Estimates for ideal, clean interfaces

hexagonal AuSn(10-11)/tetragonal Nb$_5$Se$_4$(110) by surrogate r2SCAN+rVV10 → work of separation 1.07 J/m²
TiO$_2$(110) (P4$_2$/mnm)/orthorhombic Ag$_2$GeS$_3$(010) by surrogate r2SCAN+rVV10 → work of separation 0.72 J/m²